Output of a DFT surrogate for materials that may not exist (not simulated directly)

In0.5625Ga0.4375As0.875P0.125/InGaAs (In content 43.75%) heterojunction, strained to In0.125Al0.875As (001); ML-HSE06 with spin–orbit coupling (remark: this method failed a lab check); hole barrier from the first layer into the second -0.02 eV